Estimates for ideal, clean interfaces

orthorhombic calcium hydride (001)/trigonal palladium thiophosphate (0001) / ML-estimated r2SCAN+rVV10 / work of separation (WoS): 0.24 J/m2
orthorhombic ditungsten carbide (111)/cubic iridium(111) / ML-estimated r2SCAN+rVV10 / work of separation (WoS): 5.08 J/m2